Estimates for ideal, clean interfaces

ML-estimated r2SCAN+rVV10 run on P21/c Pd7Se2(100) on P-3m1 SnS2(0001) (remark: this method failed a lab check: work of separation) finished: work of separation = 0.9 J/m²
ML-estimated r2SCAN+rVV10 run on tetragonal TiAl(101)/NaTl-type LiGa(111) junction finished: work of separation = 1.8 J/m²
ML-estimated r2SCAN+rVV10 run on orthorhombic TlAgTe(001)/cubic GeTe(111) junction finished: work of separation = 0.6 J/m²
ML-estimated r2SCAN+rVV10 run on R-3m SrSn2As2(0001) on I4/mmm MoSi2(101) finished: work of separation = 1.1 J/m²
ML-estimated r2SCAN+rVV10 run on Im-3m Mo(110) on Fm-3m LaBi(100) finished: work of separation = 2.2 J/m²
ML-estimated r2SCAN+rVV10 run on Pb(001) in contact with Nb-terminated 211 MAX-structured Nb2AlC(0001) (remark: this method has passed no lab check, and failed one on pairs that react) finished: work of separation = 2.6 J/m²
ML-estimated r2SCAN+rVV10 run on NaCl-type ThGe(100)/cubic C(111) junction (remark: this method failed a lab check: work of separation) finished: work of separation = 3.9 J/m²
ML-estimated r2SCAN+rVV10 run on cubic TiIr3(100)/orthorhombic Ru2Si(001) junction finished: work of separation = 4.9 J/m²
ML-estimated r2SCAN+rVV10 run on Fm-3m Pb(100) on P63/mmc Mg(10-10) finished: work of separation = 1.1 J/m²
ML-estimated r2SCAN+rVV10 run on hexagonal PtSb(10-11)/orthorhombic AuSn4(001) junction finished: work of separation = 1.8 J/m²
ML-estimated r2SCAN+rVV10 run on tetragonal Si3Ge(110) [diamond structure (100)]/tetragonal Bi2OS2(001) junction finished: work of separation = 1.2 J/m²
ML-estimated r2SCAN+rVV10 run on hexagonal Ti2InN(10-10)/orthorhombic LaOS(110) junction (remark: this method failed a lab check: work of separation) finished: work of separation = 1.1 J/m²
ML-estimated r2SCAN+rVV10 run on cubic ScSb(100)/trigonal Pr2O2Se(01-11) junction (remark: this method failed a lab check: work of separation) finished: work of separation = 1 J/m²
ML-estimated r2SCAN+rVV10 run on face-centered cubic Ag(100)/hexagonal AlB2(10-12) junction finished: work of separation = 2 J/m²
ML-estimated r2SCAN+rVV10 run on cubic RuAl(110)/hexagonal Si3N4(11-20) junction (remark: this method failed a lab check: work of separation) finished: work of separation = 3.2 J/m²
ML-estimated r2SCAN+rVV10 run on CuPd(110) in contact with CrB-structured TaB(111) (remark: this method has passed no lab check, and failed one on pairs that react) finished: work of separation = 4.1 J/m²
ML-estimated r2SCAN+rVV10 run on I-42m V3S(110) on P63/mmc Be(0001) finished: work of separation = 3 J/m²
ML-estimated r2SCAN+rVV10 run on antifluorite Rh2P(110)/cubic ScPtSb(110) junction (remark: this method failed a lab check: work of separation) finished: work of separation = 2.5 J/m²
ML-estimated r2SCAN+rVV10 run on orthorhombic P2O5(100)/half-Heusler LiZnP(110) junction finished: work of separation = 0.5 J/m²
ML-estimated r2SCAN+rVV10 run on B2 HoRh(110)/orthorhombic YGe(111) junction finished: work of separation = 2.5 J/m²
ML-estimated r2SCAN+rVV10 run on orthorhombic TiSi(210)/tetragonal Zr3GeO8(001) junction (remark: this method failed a lab check: work of separation) finished: work of separation = 1.9 J/m²
ML-estimated r2SCAN+rVV10 run on cubic LaPd3(111)/α-Pt2Si(101) junction finished: work of separation = 2.7 J/m²
ML-estimated r2SCAN+rVV10 run on Pnma Nb2C(100) on P4/mmm Ba2Nb5O9(001) finished: work of separation = 2.6 J/m²
ML-estimated r2SCAN+rVV10 run on P63/mmc Ti2GaN(0001) on Pm-3n Mo3Ge(100) finished: work of separation = 4.9 J/m²
ML-estimated r2SCAN+rVV10 run on orthorhombic HfSi(210)/rhombohedral KPrS2(0001) junction (remark: this method failed a lab check: work of separation) finished: work of separation = 0.3 J/m²
ML-estimated r2SCAN+rVV10 run on tetragonal Zr5Te4(100)/hexagonal VB2(10-11) junction finished: work of separation = 1.4 J/m²
ML-estimated r2SCAN+rVV10 run on cubic ScAl3(100)/monoclinic CuNbO3(110) junction (remark: this method failed a lab check: work of separation) finished: work of separation = 1.9 J/m²
ML-estimated r2SCAN+rVV10 run on MAX-phase Zr2InN(0001)/λ-NdBO3(011) junction (remark: this method failed a lab check: work of separation) finished: work of separation = 1.6 J/m²
ML-estimated r2SCAN+rVV10 run on NiAl(110) in contact with thortveitite-structured Y2Si2O7(111) (remark: this method failed a lab check: a work of adhesion's change between two substrates) finished: work of separation = 0.9 J/m²
ML-estimated r2SCAN+rVV10 run on orthorhombic CaTiO3(001)/tetragonal Ba2PbO4(110) junction finished: work of separation = 1.2 J/m²
ML-estimated r2SCAN+rVV10 run on cubic PtAl(111)/orthorhombic Ag3Sn(100) junction finished: work of separation = 2.4 J/m²
ML-estimated r2SCAN+rVV10 run on cubic TiIr3(110)/L21 Co2FeSi(110) junction finished: work of separation = 5.3 J/m²